formula, symmetry, case, theory, remark, result
KS, P63mc, -, ML-hybrid DFT (HSE06), -, predicted energy gap 2.80 eV
Be2P2Se6, C2/m, -, ML-hybrid DFT (HSE06), -, electronic dielectric constant 6.35
tetragonal TiAl(110) on top of orthorhombic GeSe(001), -, -, ML-r2SCAN+rVV10, this method failed a lab check, ideal work of separation 1.79 J m-2
In0.4375Al0.5625As0.375P0.625–Al0.5Ga0.5P heterointerface grown on In0.75Ga0.25P(001), -, -, ML-HSE06+SOC, this method failed a lab check, CBM of the second layer relative to the first layer -0.32 eV
amorphous Zr0.8Sc0.2O1.9/In2AsP gate stack, -, -, ML-r2SCAN with hybrid band edges, a learned potential made the glass; this method failed a lab check, CBM of the insulator relative to the semiconductor 2.57 eV
GaS, P63/mmc, F on the S site (F_{S}), ML-r2SCAN+rVV10 with HSE06 band edges, further charges may be stable, (+1/0) thermodynamic transition level above the valence band edge 1.19 eV
MgCaO2, I-42d, -, ML-DFT (r2SCAN), -, B_0 93 GPa
film of W3Cr on amorphous SiO2, -, -, ML-DFT (r2SCAN), a learned potential made the glass; this method failed a lab check, eWF 4.15 eV